Values estimated by a neural network for possibly hypothetical materials (not simulated directly):

When NaMo3O8 (No. 12) is calculated with ML-r²SCAN, the hole effective mass mh* is 5 m_0.